Machine-learning estimates, not calculations

Task: estimate the ML-estimated DFT-HSE06 result for the Te–Ge complex (Te_N–Ge_Al) in aluminum nitride (AlN).
Answer: binding energy (positive if they attract) (Ge_Al(-1) + Te_N(0) → Ge_Al–Te_N(-1)) 1.53 eV

Task: estimate the ML-predicted DFT-HSE06 result for the Si–Mn complex (Siᵢ–Mnᵢ) in silicon (Si) (remark: shallow levels aren't counted).
Answer: transition level above valence band (+1/0) 0.91 eV

Q: What does surrogate DFT-HSE06 give for the Zr–W complex (Zr_Hf–W_Si) in zircon-type hafnium silicate (remark: shallow levels aren't counted)?
A: The transition level above valence band (-3/-4) is 7.12 eV.

Task: estimate the ML-predicted DFT-HSE06 result for the N–N complex (N_O–N_O) in monoclinic hafnium oxide [P2₁/c].
Answer: binding energy (positive if they attract) (N_O(+2) + N_O(+4) → N_O–N_O(+6)) 1.37 eV

Task: estimate the ML-estimated DFT-HSE06 result for diffusion of interstitial Pt in zinc telluride (ZnTe) (singly positive).
Answer: migration barrier 0.47 eV

Task: estimate the ML-DFT-HSE06 result for Ga on O's site next to Ta on Al's site in alpha-Al2O3 [R-3c] (remark: shallow levels aren't counted).
Answer: transition level above valence band (+7/+5) 1.1 eV

Q: What does ML-predicted DFT-HSE06 give for the C–W complex (Cᵢ–W_Ga) in β-gallium oxide [C2/m] (remark: shallow levels aren't counted)?
A: The transition level below conduction band (+3/+2) is 2.18 eV.

Q: What does surrogate DFT-HSE06 give for F on C's site next to interstitial K in 4H-SiC [P63mc]?
A: The binding energy (positive if they attract) (Fermi level at the valence band's top) is -1.08 eV.

Task: estimate the ML-estimated DFT-HSE06 result for the Te–Hf complex (Te_N–Hf_Si) in beta-silicon nitride [P6₃/m].
Answer: binding energy (positive if they attract) (Hf_Si(-2) + Te_N(-1) → Hf_Si–Te_N(-3)) 0.51 eV

Task: estimate the surrogate DFT-HSE06 result for the Li–Ga complex (Li_La–Ga_O) in hexagonal lanthanum oxide.
Answer: binding energy (positive if they attract) (Ga_O(-1) + Li_La(-2) → Ga_O–Li_La(-3)) 0.73 eV

Task: estimate the surrogate DFT-HSE06 result for the H–Ti complex (Hᵢ–Ti_Zn) in zinc oxide (ZnO) (remark: shallow levels aren't counted).
Answer: transition level above valence band (+2/+1) 2.29 eV

Task: estimate the estimated DFT-HSE06 result for La on Zr's site next to interstitial O in monoclinic ZrO2 [P21/c] (remark: shallow levels aren't counted).
Answer: transition level above valence band (-1/-3) 2.65 eV

Q: What does ML-DFT-r2SCAN give for diffusion of interstitial Pt in rhombohedral yttrium oxyfluoride (net charge 0)?
A: The migration barrier is 1.34 eV.

Task: estimate the ML-estimated DFT-HSE06 result for the H–P complex (Hᵢ–P_O) in α-quartz silica [P3₂21].
Answer: binding energy (positive if they attract) (P_O(-1) + H_i(+1) → P_O–H_i(0)) 3.31 eV

Q: What does estimated DFT-HSE06 give for the Li–Cl complex (Liᵢ–Clᵢ) in indium phosphide (InP)?
A: The binding energy (positive if they attract) (Cl_i(+1) + Li_i(+1) → Cl_i–Li_i(+2)) is -0.07 eV.

Task: estimate the estimated DFT-HSE06 result for Ag on Zn's site next to C on S's site in zinc-blende ZnS [F-43m].
Answer: binding energy (positive if they attract) (Ag_Zn(-1) + C_S(-2) → Ag_Zn–C_S(-3)) -1.01 eV